# A fitted model's guesses for known or invented materials (not first-principles results)

ML-r2SCAN meta-GGA gives Y3ScIrI3O12 (P-1) an electron effective mass m* of 1.58 mₑ.
ML-r2SCAN+rVV10 gives Po₇Sb₇TePO₂₄F₈ (No. 4) an electron effective mass m* of 1.57 mₑ.
ML-r2SCAN meta-GGA predicts that InCr₂Na₃Se₆S₉ (No. 12) has an electron effective mass m* of 2.8 mₑ.
ML-r2SCAN+U predicts that In₄VMn₃O₁₄ (No. 5) has an electron effective mass m* of 1.59 mₑ.
ML-r2SCAN+rVV10 predicts that Cd11FeAs12P12 (P4mm) has an electron effective mass m* of 1.07 mₑ.
ML-r2SCAN+rVV10 gives C₄H₈Br₂O₂Th (No. 23) an electron effective mass m* of 21.9 mₑ.
ML-r2SCAN+rVV10 gives Cs4K2LaLuI12 (R-3) an electron effective mass m* of 11.5 mₑ.
ML-r2SCAN+rVV10 gives C₁₄H₁₉YF₂O₃ (No. 2) an electron effective mass m* of 7.9 mₑ.
ML-r2SCAN+U predicts that Y2TiCo2NiO9 (I-4m2) has an electron effective mass m* of 1.35 mₑ.
ML-r2SCAN meta-GGA predicts that PdScLiGe (No. 216) has an electron effective mass m* of 1.00 mₑ.
ML-r2SCAN+U gives FeCoGeO₄ (No. 91) an electron effective mass m* of 3.3 mₑ.
ML-r2SCAN meta-GGA predicts that Ba₂OF₂ (No. 12) has an electron effective mass m* of 0.64 mₑ.
ML-r2SCAN+rVV10 predicts that CeFrSe₂ (No. 2) has an electron effective mass m* of 13.2 mₑ.
ML-r2SCAN meta-GGA gives Re₆Ba₂O₁₁ (No. 167) an electron effective mass m* of 8.3 mₑ.
ML-r2SCAN+rVV10 predicts that Ag₃ZrPu₃Y₃Rb₃Se₂₀ (No. 2) has an electron effective mass m* of 12.0 mₑ.
ML-r2SCAN+rVV10 predicts that ReBe₂NaRb₅Br₂Cl₁₂ (No. 146) has an electron effective mass m* of 18.1 mₑ.
ML-r2SCAN+U predicts that Au₃GaAlNaO₇ (No. 16) has an electron effective mass m* of 1.23 mₑ.
ML-r2SCAN+U gives Pt₃Fe₄O₁₂ (No. 194) an electron effective mass m* of 5.3 mₑ.
ML-r2SCAN meta-GGA gives CeLiOSe (No. 129) an electron effective mass m* of 4.1 mₑ.
ML-r2SCAN meta-GGA predicts that Rb₃AsO₃S (No. 161) has an electron effective mass m* of 0.46 mₑ.
ML-r2SCAN meta-GGA predicts that PdHg₂F₈ (No. 14) has an electron effective mass m* of 1.67 mₑ.
ML-r2SCAN meta-GGA gives AgSb₃S₅ (No. 12) an electron effective mass m* of 0.34 mₑ.
ML-r2SCAN meta-GGA predicts that TeP₂Ir₂S (No. 198) has an electron effective mass m* of 0.94 mₑ.
ML-r2SCAN+rVV10 predicts that AlBaSbS (No. 186) has an electron effective mass m* of 0.33 mₑ.
ML-r2SCAN, without spin-orbit coupling, over all directions predicts that NaSc₂Cu₃O₆ (No. 62) has an electron effective mass m* of 3.7 mₑ.
ML-r2SCAN+U predicts that Ti₁₁BeO₂₀ (No. 6) has an electron effective mass m* of 8.1 mₑ.
ML-r2SCAN meta-GGA predicts that Er(ClO4)3 (P63/m) has an electron effective mass m* of 1.18 mₑ.
ML-r2SCAN+rVV10 predicts that NpS₂Br₂ (No. 12) has an electron effective mass m* of 17.8 mₑ.
ML-r2SCAN+rVV10 predicts that Ba₄OTe₃ (No. 25) has an electron effective mass m* of 0.47 mₑ.
ML-HSE06 with spin-orbit coupling where it matters, over all directions predicts that BiZn₂O₆H₃ (No. 11) has an electron effective mass m* of 0.56 mₑ.
ML-r2SCAN+rVV10 gives NdCs₂IO₆ (No. 225) an electron effective mass m* of 0.51 mₑ.
ML-r2SCAN+rVV10 gives Te₂₃H₃₈P₂O (No. 5) an electron effective mass m* of 0.83 mₑ.